Calculated results with some random noise added

approximate HSE gives lutetium on the hafnium site adjacent to sulfur on the oxygen site in monoclinic HfO2 (P21/c, #14) (remark: a level of Lu_Hf–S_O may be missing) a transition level ε(3+/+) measured from the VBM of 1.84 eV.